Machine-learning estimates, not calculations

{"formula": "P4/mbm YB4(100) on Im-3m Ta(111)", "xc": "surrogate r²SCAN+rVV10", "work of separation [J/m2]": 3.34}
{"formula": "HfC (100)/CaI2 (0001) junction", "xc": "surrogate r²SCAN+rVV10", "remark": "this method failed a lab check: work of separation", "work of separation [J/m2]": 0.25}
{"formula": "P213 CoSi(111) on Fm-3m PbSe(100)", "xc": "surrogate r²SCAN+rVV10", "remark": "this method failed a lab check: work of separation", "work of separation [J/m2]": 1.7}
{"formula": "Ti3B4 (001)/ZrGe (110) junction", "xc": "surrogate r²SCAN+rVV10", "work of separation [J/m2]": 2.64}
{"formula": "YH2 (111)/ZnV2O6 (201) junction", "xc": "surrogate r²SCAN+rVV10", "remark": "this method failed a lab check: work of separation", "work of separation [J/m2]": 2.8}
{"formula": "F-43m CuI(110) on Fm-3m NaI(100)", "xc": "surrogate r²SCAN+rVV10", "work of separation [J/m2]": 0.17}
{"formula": "I4/mcm Nb5Ge3(110) on P-6m2 MoC(10-10)", "xc": "surrogate r²SCAN+rVV10", "work of separation [J/m2]": 4.66}
{"formula": "Ru5Si3 (010)/Ni3Se2 (10-11) junction", "xc": "surrogate r²SCAN+rVV10", "work of separation [J/m2]": 2.31}
{"formula": "W2B (211)/Sn2S3 (001) junction", "xc": "surrogate r²SCAN+rVV10", "remark": "this method failed a lab check: work of separation", "work of separation [J/m2]": 1.99}
{"formula": "Ta (100)/BAsO4 (100) junction", "xc": "surrogate r²SCAN+rVV10", "remark": "this method failed a lab check: work of separation", "work of separation [J/m2]": 3.54}
{"formula": "IrGe4 (0001)/YB12 (111) junction", "xc": "surrogate r²SCAN+rVV10", "work of separation [J/m2]": 2.97}
{"formula": "Pd3S (001)/Co2Al9 (001) junction", "xc": "surrogate r²SCAN+rVV10", "work of separation [J/m2]": 3.69}